{"formula": "amorphous Si87Zr8B5 oxynitride with 37% N", "xc": "ML-r2SCAN with HSE06's shift", "remark": "a learned potential made the glass; this method failed a lab check", "estimated Tauc gap [eV]": 4.16}
{"formula": "amorphous S61W39 oxide", "xc": "ML-r2SCAN with HSE06's shift", "remark": "a learned potential made the glass; this method failed a lab check", "estimated Tauc gap [eV]": 4.05}
{"formula": "Al29.7Si12.1O36.6N21.5 glass", "xc": "ML-r2SCAN with HSE06's shift", "remark": "a learned potential made the glass; this method failed a lab check", "estimated Tauc gap [eV]": 4.94}
{"formula": "Te22.1Hf7.8W2.6O67.5 glass", "xc": "ML-r2SCAN with HSE06's shift", "remark": "a learned potential made the glass; this method failed a lab check", "estimated Tauc gap [eV]": 3.69}
{"formula": "Al15Si14.7P5.2O65 glass", "xc": "ML-r2SCAN with HSE06's shift", "remark": "a learned potential made the glass; this method failed a lab check", "estimated Tauc gap [eV]": 6.72}
{"formula": "GeSiSe glass (atomic ratio Ge:Si:Se = 28:28:44)", "xc": "ML-r2SCAN with HSE06's shift", "remark": "a learned potential made the glass; this method failed a lab check", "estimated Tauc gap [eV]": 1.19}
{"formula": "amorphous Ge20Ga15Te55Se10", "xc": "ML-r2SCAN with HSE06's shift", "remark": "a learned potential made the glass; this method failed a lab check", "estimated Tauc gap [eV]": 0.67}
{"formula": "amorphous B78Si22 oxide", "xc": "ML-r2SCAN with HSE06's shift", "remark": "a learned potential made the glass; this method failed a lab check", "estimated Tauc gap [eV]": 8.06}
{"formula": "Hf28.7Ba11.2O43.3N16.8 glass", "xc": "ML-r2SCAN with HSE06's shift", "remark": "a learned potential made the glass; this method failed a lab check", "estimated Tauc gap [eV]": 3.63}
{"formula": "amorphous Hf89Ti8Zr3 oxide", "xc": "ML-r2SCAN with HSE06's shift", "remark": "a learned potential made the glass; this method failed a lab check", "estimated Tauc gap [eV]": 4.49}
{"formula": "MgSbTeSe glass (atomic ratio Mg:Sb:Te:Se = 34:35:18:13)", "xc": "ML-r2SCAN with HSE06's shift", "remark": "a learned potential made the glass; this method failed a lab check", "estimated Tauc gap [eV]": 1.23}
{"formula": "SbTeS glass (atomic ratio Sb:Te:S = 31:53:16)", "xc": "ML-r2SCAN with HSE06's shift", "remark": "a learned potential made the glass; this method failed a lab check", "estimated Tauc gap [eV]": 0.75}
{"formula": "SbTeS glass (atomic ratio Sb:Te:S = 62:31:7)", "xc": "ML-r2SCAN with HSE06's shift", "remark": "a learned potential made the glass; this method failed a lab check", "estimated Tauc gap [eV]": 0.37}
{"formula": "La28.2Ca7.1P4.4O60.3 glass", "xc": "ML-r2SCAN with HSE06's shift", "remark": "a learned potential made the glass; this method failed a lab check", "estimated Tauc gap [eV]": 4.98}
{"formula": "amorphous Ti80Ag20 oxide", "xc": "ML-r2SCAN with HSE06's shift", "remark": "a learned potential made the glass; this method failed a lab check", "estimated Tauc gap [eV]": 3.67}
{"formula": "amorphous As42Ge25Se33", "xc": "ML-r2SCAN with HSE06's shift", "remark": "a learned potential made the glass; this method failed a lab check", "estimated Tauc gap [eV]": 1.02}